# Properties predicted by machine learning for possibly hypothetical materials

When CuH₃CSeO₂ in I4mm is calculated with ML-r²SCAN+rVV10 shifted to the HSE06 gap, the estimated onset energy in excess of the band gap Eg is 0.342 eV.

We ran ML-r2SCAN on intermetallic Al₄Zn₃Ag in Pmmm and found that its figure of merit ρλ along the optimal transport axis is 7.4 ×10⁻¹⁶ Ω m².

We ran ML-r2SCAN on intermetallic Ca₅Ir₂Pt in Pbam and found that its reflectance at 650 nm is 49.1 %.

When Hf₂Au₅Pt₂CuSi₈ in C2 is calculated with ML-r2SCAN, the atomization energy per atom is 4.94 eV/atom.

When Sb₂Se(0001) surface in P3̄m1 is calculated with ML-r²SCAN+rVV10, the average surface stress (fxx + fyy)/2 (positive in tension) is 0.29 N/m.

We ran ML-r²SCAN+U and HSE06 on Pu(CO₃)F in P6̄2c and found that its largest longitudinal piezoelectric voltage constant is 60 mV m/N.

When intermetallic V₆IrBi₂ in P6̄2m is calculated with ML-r2SCAN, the P-wave velocity VP is 4.04 km/s.

We ran ML-r2SCAN on LiCdAlS3 in P-43m (at 300 K) and found that its lattice thermal conductivity κL for 100 nm grains is 3.61 W m-1 K-1.

We ran ML-r2SCAN on GeBi2TeO7 in P21 and found that its centroid of the phonon DOS is 318 cm⁻¹.

We ran ML-r²SCAN+rVV10 and r²SCAN on CdAlSbTe in R3m and found that its maximum clamped-film piezoelectric constant e31,f is 0.059 C/m².

We ran ML-HSE06 on ZnGe₂B₂W₂O₁₃ in R3̄ and found that its reflectance in the transparent region below the gap is 0.118.

We ran ML-r²SCAN shifted to the HSE06 gap on the strontium lanthanum gallium oxide Sr₆La₂Ga₄O₁₅ in P2/c and found that its Abbe number is 42.9.

We ran ML-r2SCAN on intermetallic Hf₆NbIr₅ in Immm and found that its hyperbolic bandwidth is 0.000 eV.

When InAlTeO6 in P42nm is calculated with ML-r2SCAN, the Young modulus is 267 GPa.

We ran ML-r2SCAN on SrGa₂O₃Se(010) surface in Imm2 (from the bulk band edges) and found that its electron affinity (EA) is 3.22 eV.

When SrPdZn2 in Cmcm is calculated with ML-r2SCAN, the elastic stiffness constant C13 is 40 GPa.

When the strontium silver germanide SrAg₆Ge₂ in P4/mmm is calculated with ML-r2SCAN, the ε′(633 nm) is -6.9.

When the copper uranium indium selenide CuUIn₂Se₄ in I4̄2m is calculated with ML-r²SCAN+rVV10, the lowest plasmon energy ħω_pl is 14.2 eV.

When Cs6Te2S in Immm is calculated with ML-r²SCAN + spin-orbit coupling, the magnitude of the conduction-band spin splitting is 0.0 meV.

When Fd-3m YRh2(110) on I-42d AgInSe2(110) is calculated with ML-r²SCAN+rVV10, the d_min (film–substrate) is 2.45 Å.

When Cu₁₆O₇N in I4̄3m is calculated with ML-r2SCAN, the interband contribution to ε2 at 0.75 eV is 2.94.

When B₁₀H₈MnN₁₄ in P1̄ is calculated with ML-r²SCAN+rVV10, the log-log slope of magnetic moment versus volume is 0.09.

When Y2Sc5Al3In10 in P4/mmm is calculated with ML-r2SCAN, the reflectance at 550 nm is 58.7 %.

We ran ML-r2SCAN on intermetallic LaRhNiGa₂ in P4/nmm and found that its B/G is 2.74.

We ran ML-r²SCAN+U on the calcium molybdenum fluoride CaMoF₆ in P1̄ and found that its linear pressure coefficient of Eg is -10 meV/GPa.

We ran ML-r²SCAN, against HSE06's band edges on the point defect Be_Al in CsRbGaAlSe₄ in C2 and found that its ionisation energy of the defect's deepest level with respect to the closer band edge is 1.09 eV.

We ran ML-r²SCAN+rVV10 and r²SCAN on the gallium sulfide Ga₂S₅ in I4/m and found that its Fröhlich α (electrons) is 0.99.

When NbAgPd2 in P4/mmm is calculated with ML-r2SCAN, the volume-normalized absorption cross section of a small nanosphere in water (400–700 nm) is 16.1 μm²/μm³.

We ran ML-r2SCAN on SrIr2Ca3 in Cmcm and found that its elastic stiffness constant C44 is 21.6 GPa.

We ran ML-r²SCAN+U and HSE06 on LiV2O5 in Cmc21 and found that its sum of IR intensities is 8488 km/mol.

When the silver gadolinium telluride AgGdTe₂ in P2/m is calculated with ML-r²SCAN + spin-orbit coupling, the spin-splitting parameter α of the valence band is 0.0000 eV Å.

When Li4Ca2MgGe2N6 in P1 is calculated with ML-r2SCAN, the ionic dielectric constant ε_ion is 9.9.